Estimated by a model fitted to DFT

## hexagonal Hf (0001) grown on cubic Rb2TeCl6 (111)
surrogate r2SCAN+rVV10 results
remark: this method failed a lab check: work of separation
work of separation: 2.02 J/m²

## orthorhombic MoP2 (010) grown on rhombohedral GeTe (11-20)
surrogate r2SCAN+rVV10 results
remark: this method failed a lab check: work of separation
work of separation: 0.67 J/m²

## hexagonal Co (0001) grown on NaCl-type ThSe (100)
surrogate r2SCAN+rVV10 results
work of separation: 2.71 J/m²

## η′-Cu6Sn5 (100) grown on orthorhombic P2O5 (100)
surrogate r2SCAN+rVV10 results
remark: this method failed a lab check: work of separation
work of separation: 0.38 J/m²

## hexagonal PdTe (0001) grown on body-centered tetragonal In (101)
surrogate r2SCAN+rVV10 results
work of separation: 1.91 J/m²

## Sr (111) bonded to Mg-terminated cubic perovskite-type KMgF3 (001)
surrogate r2SCAN+rVV10 results
remark: this method failed a lab check: a work of adhesion's change between two substrates
work of separation: 0.41 J/m²

## α-W (100) grown on rhombohedral RbLaS2 (10-11)
surrogate r2SCAN+rVV10 results
remark: this method failed a lab check: work of separation
work of separation: 1.28 J/m²

## cubic Laves phase NdPt2 (100) grown on rhombohedral MoS2 (0001)
surrogate r2SCAN+rVV10 results
remark: this method failed a lab check: work of separation
work of separation: 1.2 J/m²

## hexagonal NdGa2 (0001) grown on fcc Rh (110)
surrogate r2SCAN+rVV10 results
work of separation: 4.49 J/m²

## Cmc21 WP2(010) on Fm-3m Rh(110)
surrogate r2SCAN+rVV10 results
work of separation: 4.05 J/m²

## Fm-3m LaH2(111) on Pm-3m LiTl(110)
surrogate r2SCAN+rVV10 results
work of separation: 1.1 J/m²

## hexagonal Hf (10-10) grown on tetragonal ScVO4 (110)
surrogate r2SCAN+rVV10 results
remark: this method failed a lab check: work of separation
work of separation: 3.88 J/m²